Please note that all values here are machine-learned estimates of the indicated method's results, not actual calculations or measurements. Some random noise has been added.

For an extra Na atom between lattice sites at the Ge(110) face beneath a layer of Nb3Ga (remark: an idealized interface), we find the ML-r2SCAN segregation energy per atom (most stable interface position minus a position inside the semiconductor) to be -0.5 eV.
Going by ML-HSE06, the binding energy E_b for neutral pair from neutral constituents (> 0 is attractive) for a substitutional titanium impurity next to a substitutional lanthanum impurity in diamond-cubic Ge (#227) should be 1.8 eV.
Using ML-HSE06, we find that the association energy (neutral pair from neutral constituents, energy released on pairing) for a C interstitial neighboring a Nb interstitial (C_i–Nb_i) in HfSiO4 (I41/amd) is 4.1 eV.
For the Bi2Te2V complex in Si, ML-HSE06 gives the total binding energy (neutral cluster relative to all its separate neutral parts, positive if bound) as 9.6 eV.
Question: For the CuZn(110)-on-La2O3(0001) interface carrying 3.2 atoms/nm² of Cr (remark: not checked against measurements), what is the relaxed separation energy per unit area in ML-r2SCAN? Answer: 1.1 J/m².
What does ML-HSE06 give for the trap binding energy (last interstitial only, all species neutral, positive if trapped) of the Cl_i defect trapped by the vacancy-dopant cluster Te2V in diamond-cubic Ge? 2.3 eV.
For a vacancy with two Sn and two In on neighbouring lattice sites in silicon (Si) (remark: all defects neutral), we find the ML-HSE06 total binding energy to be 5.36 eV.
Property: dopant segregation energy (best interface site relative to the semiconductor interior, negative if the interface is preferred); system: a single Co interstitial at the YZn/Si(100) interface (remark: an idealized interface); ML-r2SCAN value: about -1.81 eV.
At the ML-HSE06 level, the binding energy (positive if they attract) (between neutral defects) for a pair made of an interstitial platinum atom and a molybdenum dopant on a gallium site in zinc-blende gallium arsenide (F-43m) is 1.49 eV.
With the ML-HSE06 functional, the pairing energy for neutral pair from neutral constituents (positive = bound) for the (As(O) + Bi(O)) complex in anatase titanium dioxide works out to 2.1 eV.
Within ML-HSE06, the interstitial trapping energy for the Li interstitial held at a dopant-vacancy complex of composition Al2V in diamond cubic Si (Fd-3m) (remark: all defects neutral) comes to about 1.1 eV.
The ML-r2SCAN data give the interface segregation energy (lowest-energy interface site minus semiconductor bulk site) for the P_Si substitutional defect at the interface that Si(110) forms with TaGe2 (CrSi2 type) (remark: an idealized interface) as -1.47 eV.
The relaxed work of adhesion for a film of Au(111) on Re-terminated ReB2(0001) with Si at 0.43 monolayer coverage at the interface (remark: not checked against measurements), according to ML-r2SCAN, is 2.58 J/m².
